# Properties predicted by machine learning for known or invented materials

BaPdS2 [I4_1/amd, tetragonal], (301) face by ML-r2SCAN+rVV10 -> surface energy 0.74 J/m²
CaCu3Be2 [Cmmm], (150) surface by ML-r2SCAN meta-GGA -> surface energy 1.40 J/m²
LaRh5Sb2 [Immm], (001) surface by ML-r2SCAN meta-GGA -> surface energy 1.37 J/m²
PdAs2 [Pnnm], (101) surface by ML-r2SCAN meta-GGA -> surface energy 0.80 J/m²
Zr5Pd4Ni [P4/mmm, tetragonal], (103) face by ML-r2SCAN meta-GGA -> surface energy 1.62 J/m²
SnCr2 [Fd-3m, cubic], (100) face by ML-r2SCAN meta-GGA -> surface energy 1.11 J/m²
Ba3O2(O2) [Ibam], (121) surface by ML-r2SCAN+U -> surface energy 0.51 J/m²
Ta2Nb3 [I4/mmm, tetragonal], (101) face by ML-r2SCAN meta-GGA -> surface energy 2.58 J/m²
Sc4Cu3Ag [Pmmm, orthorhombic], (100) face by ML-r2SCAN meta-GGA -> surface energy 1.45 J/m²
Zn15Hf16TeO48 [P1], (101) surface by ML-r2SCAN meta-GGA -> surface energy 1.30 J/m²
CuZn2O3 [P21/c], (012) surface by ML-r2SCAN+U+rVV10 -> surface energy 1.33 J/m²
CsGaBr4 [Pnma, orthorhombic], (110) face by ML-r2SCAN meta-GGA -> surface energy 0.07 J/m²